Surrogate-model predictions

Task: estimate the surrogate HSE06 result for P on the Ga site beside Li substituting for Ga in β-Ga2O3.
Answer: energy released by the reaction Li_Ga(-1) + P_Ga(+2) → Li_Ga–P_Ga(+1) 1.36 eV

Task: estimate the estimated HSE06 result for Zn on B's site next to interstitial Cr in cubic BN.
Answer: binding energy, neutral complex from neutral partners 4.99 eV

Task: estimate the ML-estimated HSE06 result for As at an O site paired with Y in place of one Al atom in α-Al2O3.
Answer: binding energy (positive if they attract) (As_O(+3) + Y_Al(0) → As_O–Y_Al(+3)) 0.97 eV

Q: What does ML-estimated HSE06 give for a Cr atom at an interstitial site next to interstitial O in c-In2O3?
A: The equilibrium binding energy at the conduction band's bottom is 1.74 eV.

Task: estimate the ML-predicted HSE06 result for a single In atom replacing Hf next to a single P atom replacing O in monoclinic HfO2 (P21/c) (remark: shallow levels aren't counted).
Answer: E(+2/-2) − E_VBM 2.72 eV

Q: What does surrogate HSE06 give for Sn on Ge's site next to interstitial Fe in rutile GeO2?
A: The binding energy of the complex formed via Sn_Ge(0) + Fe_i(0) → Sn_Ge–Fe_i(0) is 0.1 eV.

Task: estimate the surrogate HSE06 result for the Al_W-O_Se complex in 2H-WSe2 (P63/mmc).
Answer: binding energy (positive if they attract) (Fermi level at the conduction band's bottom) 0.32 eV

Task: estimate the ML-predicted HSE06 result for Mn at a Zr site next to Y in place of one Si atom in zircon, ZrSiO4.
Answer: binding energy (positive if they attract) (Mn_Zr(-2) + Y_Si(-1) → Mn_Zr–Y_Si(-3)) -0.48 eV